monoclinic Ag$_2$Ca$_6$Sr (space group C2/m) / ML-GGA-PBEsol / bulk modulus: 20.9 GPa
rhombohedral MnCaTe$_2$ (space group R$\bar{3}$m) / ML-r2SCAN meta-GGA / energy of formation: -1.19 eV/atom
tetragonal Ni$_{12}$CoGe$_3$ (space group P4/mmm), (112) face / ML-r2SCAN meta-GGA / surface energy: 1.96 J/m2
orthorhombic CaSON$_2$ (space group Pca2$_1$) / ML-r2SCAN+rVV10 / energy of formation: -1.33 eV/atom
a-AsSe (atomic ratio As:Se = 17:83) / an ML model of a learned potential / density: 4.15 g/cm³
Re deposited on AlAs(110) / ML-r2SCAN meta-GGA / interface energy: 1.62 J/m²
AlN (space group P42/mnm), P on N's site, in the growth that favours it most / ML-r2SCAN with HSE06 band edges (remark: further charges may be stable) / formation energy with Fermi level in mid gap: 2.77 eV
hexagonal SnRuHf (space group P$\bar{6}$2m), (11$\bar{2}$1) face / ML-r2SCAN meta-GGA / adsorption energy of H by r2SCAN: -0.96 eV
Pd(001)/ZnF$_2$(100) / ML-r2SCAN+rVV10 with HSE06 band edges / electron barrier: 1.88 eV
β-In$_{0.5}$Al$_{1.5}$O$_3$/β-In$_{0.5}$Al$_{0.5}$GaO$_3$, strained to β-Al$_{1.25}$In$_{0.25}$Ga$_{0.5}$O$_3$ ($\bar{2}$01) / an ML model of a dielectric-dependent hybrid with spin–orbit coupling (remark: this method failed a lab check) / electron barrier from the first layer into the second: -0.89 eV
Rh, isolated Zn solute atom / ML-r2SCAN meta-GGA / heat of solution from its element: -0.59 eV
orthorhombic Sn$_4$Ru (space group Ccce), (010) face / ML-r2SCAN meta-GGA / work function: 4.28 eV
monoclinic TiScSbO$_6$ (space group P2$_1$/c) / ML-r2SCAN meta-GGA / energy of formation: -2.81 eV/atom
monoclinic PtCdLa$_2$O$_6$ (space group P2$_1$/c) / ML-r2SCAN meta-GGA / mean lattice thermal conductivity with one isotope of each element at 300 K by the Boltzmann equation in r2SCAN: 3.5 W/(m K)
trigonal Sn$_4$CrY$_4$Se$_{13}$ (space group P$\bar{3}$m1) / ML-r2SCAN+rVV10 / shear modulus: 15.9 GPa
amorphous Zr69N26H5 at 2.270 g/cm³ / ML-r2SCAN+rVV10 (remark: a learned potential made the glass) / Young's modulus: 130 GPa
monoclinic TaMn$_2$ZnOAs$_3$ (space group Cm) / ML-HSE06 hybrid DFT / energy of formation: -0.72 eV/atom
rhombohedral Bi$_2$Te$_3$ (space group R3) / ML-r2SCAN+rVV10 / shear modulus: 14.5 GPa
triclinic BiGa$_2$Mg$_3$ (space group P$\bar{1}$) / ML-r2SCAN meta-GGA / energy of formation: -0.08 eV/atom
cubic ScPd$_3$(100)/trigonal La$_2$O$_3$(0001) interface / ML-r2SCAN+rVV10 with HSE06 band edges (remark: this method failed a lab check) / electron barrier: 1.90 eV
orthorhombic FeNa$_2$O$_2$ (space group Immm) / ML-HSE06 hybrid DFT / predicted band gap: 2.44 eV
CoYNiSi metallic glass (atomic ratio Co:Y:Ni:Si = 59:18:17:6) / ML-r2SCAN meta-GGA (remark: a learned potential made the glass; the modulus is about 15% above a fully relaxed glass's) / Young's modulus: 103 GPa
orthorhombic Hf$_2$PtBa$_4$O$_{10}$ (space group Cmce), (110) face, from the bulk band edges / ML-r2SCAN meta-GGA / ionization energy: 3.74 eV
orthorhombic Ti$_2$CaSrTe$_6$ (space group Cmcm) / ML-r2SCAN+rVV10 / bulk modulus: 36.6 GPa